Sc₄RhPd₃ (space group P6₃mc) by ML-r²SCAN → bulk modulus 121 GPa
Rb6SH4 (space group R-3c), (11-23) surface by ML-r2SCAN+rVV10 → surface energy 0.3 J/m2